Formula	Space group	Case	Theory	Remark	Result
Y3In5S9	C2	-	ML-r²SCAN	-	enthalpy of formation -1.36 eV atom⁻¹
Sn13Al10Mg9Ba6	P-31m, no. 162	-	ML-r²SCAN	-	intraband plasma frequency 2.39 eV
cubic yttrium sesquicarbide (110)/rhombohedral iridium trifluoride (10-14) stack	-	-	ML-r²SCAN+rVV10	this method failed a lab check	W_sep 4.65 J/m2
Au2ThP2	P-3m1, no. 164	-	ML-r²SCAN	-	ε(0) 33.8
ruthenium(11-20)–1L platinum disulfide interface	-	-	ML-r²SCAN+rVV10	-	unrelaxed W_sep 4.72 J/m2
nickel monoaluminide (110) on rock salt-type hafnium nitride (001)	-	-	ML-r²SCAN+rVV10	this method failed a lab check	W_sep 2.70 J/m2
Al0.125Ga0.875Sb/AlAs on GaSb(001)	-	-	ML-HSE06+SOC	this method failed a lab check	conduction band offset ΔE_c (positive if lower in Al0.125Ga0.875Sb) -0.27 eV
a-Ge3Te60Se37 (at.%)	-	-	ML-r²SCAN+rVV10	a learned potential made the glass	elastic modulus (E) 17.3 GPa
V5Ge2B	I4/mcm, no. 140	-	ML-r²SCAN, quasi-harmonic to first order	-	average linear CTE at 300 K (r2SCAN) 8.1 ppm/K
Ba3CaH9	P3m1	neutral Ca vacancy, Ca-rich	ML-r²SCAN	-	formation enthalpy 2.89 eV
SrBrF5	P-1, no. 2	-	ML-PBE0	-	high-frequency dielectric constant ε_∞ 2.16
Sm3O3(PO4)	P21/c	-	ML-r²SCAN	-	shear modulus 54 GPa